Estimates, from a fitted model

# ML-estimated tensile modulus [GPa]; ML-estimated energy of formation [eV per atom]; ML-estimated coefficient of thermal conductivity [W/(m K)]; ML-estimated mean atomic volume [Å^3]
Tb0.25Ho0.75: 61 -0.08 8.5 31
ScNbV intermetallic: 79 -0.02 15.6 18.7
Li12DyTaPb3O16: 120 -2.1 1.79 10.4
Cu0.97Fe0.03 intermetallic: 130 0.03 192 11.9
Rb3La3Te8Se4: 41 -1.3 0.95 35
Ca(CoAs3)4: 180 -0.35 3.54 17.1
Zr0.71Ni2Sn2.29 intermetallic: 150 -0.46 18.2 17.5
Cs0.04Cu0.96H6C4N3 (space group I-42d): 21 0.03 2.14 10.1